Surrogate-model predictions

{"formula": "AgTaF6(001) on Bi12GeO20(100)", "xc": "estimated r²SCAN+rVV10", "W_sep [J/m2]": 0.7}
{"formula": "RuAl(110)–PtSi(111) interface", "xc": "estimated r²SCAN+rVV10", "remark": "this method has passed no lab check, and failed one on pairs that react", "W_sep [J/m2]": 3.6}
{"formula": "Ce(001)–brookite-type TiO2(001) interface", "xc": "estimated r²SCAN+rVV10", "remark": "this method failed a lab check: a work of adhesion's change between two substrates", "W_sep [J/m2]": 2.4}
{"formula": "KTaO3(110) on SnTe(110)", "xc": "estimated r²SCAN+rVV10", "W_sep [J/m2]": 0.5}
{"formula": "cubic GeTe(100) on cubic CdSe(110)", "xc": "estimated r²SCAN+rVV10", "W_sep [J/m2]": 0.5}
{"formula": "R-3m PdCoO2(01-12) on I-42d CdSnAs2(101)", "xc": "estimated r²SCAN+rVV10", "remark": "this method failed a lab check: work of separation", "W_sep [J/m2]": 0.8}
{"formula": "YGe(001) on AuSn(10-11)", "xc": "estimated r²SCAN+rVV10", "W_sep [J/m2]": 1.9}
{"formula": "ZrC(100) on ScPt3(111)", "xc": "estimated r²SCAN+rVV10", "W_sep [J/m2]": 2.8}
{"formula": "WO3(001) on Na3AgO2(001)", "xc": "estimated r²SCAN+rVV10", "W_sep [J/m2]": 0.6}
{"formula": "cubic CdSe(110) on CuAlS2(110)", "xc": "estimated r²SCAN+rVV10", "W_sep [J/m2]": 0.5}
{"formula": "Ta2C(01-11) on Hf3AlN(010)", "xc": "estimated r²SCAN+rVV10", "W_sep [J/m2]": 4}
{"formula": "Pm-3m ThTe(111) on P6/mmm ZrB2(0001)", "xc": "estimated r²SCAN+rVV10", "W_sep [J/m2]": 4}
{"formula": "Zn(0001) on BaF2(111) (fluorite structure)", "xc": "estimated r²SCAN+rVV10", "remark": "this method failed a lab check: a work of adhesion's change between two substrates", "W_sep [J/m2]": 0.4}
{"formula": "Ta4AlC3(0001) on trigonal SiO2(10-10)", "xc": "estimated r²SCAN+rVV10", "remark": "this method failed a lab check: work of separation", "W_sep [J/m2]": 3.3}
{"formula": "CdTe(110) on GeSe(100)", "xc": "estimated r²SCAN+rVV10", "W_sep [J/m2]": 0.3}
{"formula": "Pm-3m RbCaF3(100) on I4/mmm Ba2PbO4(112)", "xc": "estimated r²SCAN+rVV10", "W_sep [J/m2]": 0.8}
{"formula": "P4/mmm Ba2Nb5O9(001) on Pnma Nb2C(201)", "xc": "estimated r²SCAN+rVV10", "W_sep [J/m2]": 2.9}
{"formula": "LaMg3(111) on AlN(0001)A", "xc": "estimated r²SCAN+rVV10", "remark": "this method failed a lab check: work of separation", "W_sep [J/m2]": 3.3}
{"formula": "CuRhO2(01-12) on cubic GeTe(111)", "xc": "estimated r²SCAN+rVV10", "W_sep [J/m2]": 1.1}
{"formula": "Pb(100) on ZrSi2(010)", "xc": "estimated r²SCAN+rVV10", "W_sep [J/m2]": 1.9}
{"formula": "NiAl(110) on RbGeI3(100)", "xc": "estimated r²SCAN+rVV10", "remark": "this method failed a lab check: work of separation", "W_sep [J/m2]": 0.5}
{"formula": "Cr(110)–Si-terminated V3Si(111) interface", "xc": "estimated r²SCAN+rVV10", "remark": "this method has passed no lab check, and failed one on pairs that react", "W_sep [J/m2]": 3.9}
{"formula": "Pmmn Cu3Al(021) on Pnma Ni3B(010)", "xc": "estimated r²SCAN+rVV10", "W_sep [J/m2]": 4.7}
{"formula": "P42/n Zr3Si(110) on P-6m2 MoP(0001)", "xc": "estimated r²SCAN+rVV10", "W_sep [J/m2]": 4.9}